# A fitted model's guesses (not first-principles results)

With ML-r2SCAN+rVV10, we obtain for As1 Cs1 Na2 O4 [P21/m] a density of states effective mass of holes of 10.4 mₑ. With ML-r2SCAN+U, we obtain for CuMn2(PO4)2 [P21/c] a density of states effective mass of holes of 6.3 mₑ. Calculations on Ca2SnO4 [Fdd2] with ML-r²SCAN yield a density of states effective mass of holes of 7.3 mₑ. With ML-r²SCAN, we obtain for Cd1 Cs2 O8 W2 [P-1] a density of states effective mass of holes of 11.9 mₑ.